Provenance: each value below was estimated by a machine-learned model emulating the named method, and none was calculated or measured. Some random noise has been added.

The value we adopt for the surrogate HSE06 pair binding energy for neutral pair from neutral constituents (positive if bound) of an O interstitial defect next to a substitutional Cu impurity at the Si site in zincblende Si₀.₅Ge₀.₅ (chemically ordered alloy) is about 0.8 eV.
Entry for the (Sr_Ga–Auᵢ) defect complex in gallium antimonide: surrogate HSE06 E_bind (neutral pair from neutral constituents, positive if bound) = 1.9 eV.
Note that the surrogate HSE06 binding energy Eb (neutral defects, positive if bound) for W on Ge's site next to Zn on Ge's site in diamond-cubic Ge (Fd-3m) is about 0.04 eV.
Within surrogate r2SCAN, the interfacial work of separation for the Mo (110)-on-baddeleyite-structured HfO<sub>2</sub> (111) interface carrying an amount of H equivalent to 0.14 ML (remark: not checked against measurements) comes to 1.0 J/m².
For the relaxed work of adhesion for the Co (0001)/Sn-terminated SrSnO<sub>3</sub> (010) boundary decorated with C at 9.2 atoms per nm² (remark: not checked against measurements), the surrogate r2SCAN value is 1.9 J/m².
